## (0 0 1)-oriented Au₂PdSc surface (P4/mmm, no. 123)
ML-r²SCAN results
vacuum work function: 4.64 eV

## cubic LuNiSb(110)/cubic K₂Se(110) interface, fit 2
ML-r²SCAN+rVV10 with HSE06 band edges results
ΔE_v (LuNiSb relative to K₂Se): 2.78 eV

## Co(0001) on Zr-terminated orthorhombic perovskite-structured CaZrO₃(010)
ML-r²SCAN+rVV10 results
remark: this method failed a lab check
work of separation (WoS): 1.54 J m⁻²

## (1 0 0)-oriented Ga₄SbP₃ surface (P-43m, no. 215), from the bulk band edges
ML-HSE results
VBM depth below vacuum: 5.06 eV

## Zn₂GeO₄ (I4/mmm, no. 139)
ML-HSE results
ion-clamped dielectric constant: 3.98

## delafossite PtCoO₂(0001) grown on tetragonal Ga₂Te₅(101)
ML-r²SCAN+rVV10 results
remark: this method failed a lab check
work of interfacial separation: 3.46 J m⁻²

## Lu/a-HfO₂
ML-r²SCAN results
remark: a learned potential made the glass; this method failed a lab check
effective work function (EWF): 3.34 eV

## K₂USnO₆ (Fm-3m, no. 225), calculated at 300 K
ML-r²SCAN results
isotopically pure lattice thermal conductivity: 7.8 W/m-K